Surrogate-model predictions

Q: What does ML-estimated HSE06 hybrid DFT give for C on N's site next to Nb on Si's site in β-Si3N4 (P63/m)?
A: The complex binding energy (energy released on pairing) for C_N′ + Nb_Si• → (C_N–Nb_Si)× is 1.23 eV.

Q: What does surrogate HSE06 hybrid DFT give for N on O's site next to interstitial C in α-quartz SiO2 (P3221)?
A: The complex binding energy (energy released on pairing) for neutral pair from neutral constituents is 3.19 eV.

Task: estimate the surrogate r2SCAN meta-GGA result for Si interstitial migration in wurtzite ZnO (P6₃mc) (neutral).
Answer: migration barrier 1.06 eV

Task: estimate the ML-HSE06 hybrid DFT result for a defect pair of Si-site Hf and Si-site In in tetragonal ZrSiO₄ (I4₁/amd).
Answer: complex binding energy (energy released on pairing) for Hf_Si× + In_Si• → (Hf_Si–In_Si)• 0.16 eV

Q: What does estimated HSE06 hybrid DFT give for a defect pair of Be-site K and Be-site W in wurtzite BeO (P6₃mc) (remark: shallow levels aren't counted)?
A: The charge-state transition level (0/−) referenced to the VBM is 6.46 eV.

Q: What does estimated HSE06 hybrid DFT give for a defect pair of Al-site In and Al-site Sn in zincblende AlAs?
A: The complex binding energy (energy released on pairing) for EF at the CBM is -0.01 eV.

Q: What does surrogate HSE06 hybrid DFT give for a defect pair of the F interstitial and the N interstitial in m-ZrO₂?
A: The complex binding energy (energy released on pairing) for Fᵢ′ + Nᵢ•• → (Fᵢ–Nᵢ)• is 1.15 eV.

Q: What does estimated HSE06 hybrid DFT give for a defect pair of Al-site Re and Al-site Ta in alpha-Al₂O₃ (remark: shallow levels aren't counted)?
A: The charge-state transition level (+/0) referenced to the VBM is 5.57 eV.